Surrogate-model predictions

film of tetragonal Ti3Ge(110) on cubic CoGa(110) by ML-estimated r2SCAN+rVV10 => work of separation 3.3 J/m²